Compound & Theory & Remark & Young modulus [GPa] \\
\hline
a-Ge80B11Ni9 & ML-DFT (r2SCAN) & a learned potential made the glass; the modulus is about 15% above a fully relaxed glass's & 84 \\
amorphous 85.1ZrO2-14.9Al2O3 (mol%) & ML-r²SCAN+rVV10 & a learned potential made the glass & 144 \\
amorphous Ba69Si31 oxynitride with 30% N & ML-r²SCAN+rVV10 & a learned potential made the glass & 50.0 \\
amorphous Ge46Se13Te41 & ML-r²SCAN+rVV10 & a learned potential made the glass & 27.4 \\
amorphous Zn67Cr22Ge11 oxide & ML-r²SCAN+rVV10 & a learned potential made the glass & 78 \\
a-Mg15As85 & ML-r²SCAN+rVV10 & a learned potential made the glass & 36.5 \\
a-Si14Al12Te63Se11 & ML-r²SCAN+rVV10 & a learned potential made the glass & 18.7 \\
amorphous Mg74Al26 oxynitride with 40% N & ML-r²SCAN+rVV10 & a learned potential made the glass & 136 \\
amorphous Si15As7Te43S35 & ML-r²SCAN+rVV10 & a learned potential made the glass & 15.8 \\
amorphous Ge28Si15Se57 & ML-r²SCAN+rVV10 & a learned potential made the glass & 21.4 \\
a-Ge16As12Al9Sb63 & ML-r²SCAN+rVV10 & a learned potential made the glass & 39.4 \\
Hf76P13Sr11 metallic glass & ML-DFT (r2SCAN) & a learned potential made the glass; the modulus is about 15% above a fully relaxed glass's & 80 \\
Zr52Cu48 metallic glass & ML-DFT (r2SCAN) & a learned potential made the glass; the modulus is about 15% above a fully relaxed glass's & 75 \\
a-Hf0.54La0.34Te0.12O1.331N0.333 & ML-r²SCAN+rVV10 & a learned potential made the glass & 105 \\
a-N42Si58 (ρ = 2.624 g/cm³) & ML-r²SCAN+rVV10 & a learned potential made the glass & 180 \\
amorphous 50HfO2-43.6SiO2-6.4Al2O3 (mol%) & ML-r²SCAN+rVV10 & a learned potential made the glass & 102 \\
amorphous 61.1TiO2-29.9La2O3-9Al2O3 (mol%) & ML-r²SCAN+rVV10 & a learned potential made the glass & 98 \\
Fe60Nb13Na14Co13 metallic glass & ML-DFT (r2SCAN) & a learned potential made the glass; the modulus is about 15% above a fully relaxed glass's & 87 \\
a-B0.91Al0.09O0.704N0.531 & ML-r²SCAN+rVV10 & a learned potential made the glass & 82 \\
amorphous 80SiO2-11.1Sc2O3-8.9ZrO2 (mol%) & ML-r²SCAN+rVV10 & a learned potential made the glass & 72 \\
amorphous Ge20Sb11Se69 & ML-r²SCAN+rVV10 & a learned potential made the glass & 15.0 \\
a-B2O3 & ML-r²SCAN+rVV10 & a learned potential made the glass & 34.6 \\
amorphous 88ZrO2-12HfO2 (mol%) & ML-r²SCAN+rVV10 & a learned potential made the glass & 142 \\
a-Si0.93B0.07O1.766N0.133 & ML-r²SCAN+rVV10 & a learned potential made the glass & 73 \\